Surrogate-model predictions

## monoclinic HfO2 (P21/c), Ba on Hf's site next to I on O's site
estimated HSE06 results
remark: shallow levels aren't counted
(+1/-1) thermodynamic transition level below the conduction band edge: 3.76 eV